Estimated by a model fitted to DFT

cubic Li(110) grown on cubic Ni3Si(100) was studied in ML-predicted r2SCAN+rVV10, where its work of separation per unit area equals 2.55 J/m^2.
Within ML-predicted r2SCAN+rVV10, cubic HfRu(100) grown on cubic Ta(100) is found to have a work of separation per unit area of 6.8 J/m^2.
I41md NbP(001) on Pm-3m ZrRh3(111) was studied in ML-predicted r2SCAN+rVV10, where its work of separation per unit area equals 4.68 J/m^2.
Within ML-predicted r2SCAN+rVV10, orthorhombic ScGe2(010) grown on cubic Pd(111) is found to have a work of separation per unit area of 4.01 J/m^2.
orthorhombic Cu2SnTe3(121) grown on cubic YB6(111) was studied in ML-predicted r2SCAN+rVV10, where its work of separation per unit area equals 0.83 J/m^2.
tetragonal Hf3Te2(001) grown on cubic BaMoO3(100) was studied in ML-predicted r2SCAN+rVV10, where its work of separation per unit area equals 0.75 J/m^2.
Within ML-predicted r2SCAN+rVV10, cubic ScNi2(111) grown on rhombohedral CuGaO2(01-12) (remark: this method failed a lab check: work of separation) is found to have a work of separation per unit area of 2.31 J/m^2.
monoclinic Pt5Se4(001) grown on hexagonal Nb3Te4(10-10) was studied in ML-predicted r2SCAN+rVV10, where its work of separation per unit area equals 1.26 J/m^2.
Within ML-predicted r2SCAN+rVV10, the Mo(110)/Pd2Si(0001) (Fe2P structure) interface (remark: this method has passed no lab check, and failed one on pairs that react) is found to have an interface separation energy of 3.87 J/m^2.
Within ML-predicted r2SCAN+rVV10, hexagonal Cr2AlC(0001) grown on trigonal SnS2(0001) (remark: this method failed a lab check: work of separation) is found to have a work of separation per unit area of 3.41 J/m^2.
P6/mmm LaCu2(10-11) on Cmcm NiB(110) was studied in ML-predicted r2SCAN+rVV10, where its work of separation per unit area equals 3.49 J/m^2.
rhombohedral NaYS2(0001) grown on trigonal La2O3(01-11) was studied in ML-predicted r2SCAN+rVV10, where its work of separation per unit area equals 0.57 J/m^2.
cubic ScPt3(110) grown on cubic LaMg(110) was studied in ML-predicted r2SCAN+rVV10, where its work of separation per unit area equals 4.59 J/m^2.
Im-3m Li(100) on P213 ZrOS(100) was studied in ML-predicted r2SCAN+rVV10 (remark: this method failed a lab check: work of separation), where its work of separation per unit area equals 2.06 J/m^2.
hexagonal Dy(0001) grown on hexagonal Ti3AlC2(0001) was studied in ML-predicted r2SCAN+rVV10, where its work of separation per unit area equals 3.14 J/m^2.
tetragonal NbRu(101) grown on rhombohedral Y2C(0001) was studied in ML-predicted r2SCAN+rVV10, where its work of separation per unit area equals 3 J/m^2.
tetragonal W2B(211) grown on tetragonal BaTe3(001) was studied in ML-predicted r2SCAN+rVV10 (remark: this method failed a lab check: work of separation), where its work of separation per unit area equals 2.24 J/m^2.
Within ML-predicted r2SCAN+rVV10, P21212 Pd7Se4(100) on Fd-3m Ca2Ta2O7(100) (remark: this method failed a lab check: work of separation) is found to have a work of separation per unit area of 0.82 J/m^2.
monoclinic TaSb2(001) grown on orthorhombic AlInN2(110) [wurtzite (10-10)] was studied in ML-predicted r2SCAN+rVV10 (remark: this method failed a lab check: work of separation), where its work of separation per unit area equals 2.29 J/m^2.
cubic YbHg(110) grown on tetragonal In(001) was studied in ML-predicted r2SCAN+rVV10, where its work of separation per unit area equals 1.6 J/m^2.
cubic Mo3Ge(100) grown on cubic Th(100) was studied in ML-predicted r2SCAN+rVV10, where its work of separation per unit area equals 3.54 J/m^2.
cubic YMg(110) grown on cubic TbHg(111) was studied in ML-predicted r2SCAN+rVV10, where its work of separation per unit area equals 2.07 J/m^2.
Within ML-predicted r2SCAN+rVV10, hexagonal AuSn(10-11) grown on rhombohedral Bi4Se3(0001) is found to have a work of separation per unit area of 0.75 J/m^2.
Within ML-predicted r2SCAN+rVV10, cubic HfMo2(100) grown on cubic LaRu2(100) is found to have a work of separation per unit area of 5.45 J/m^2.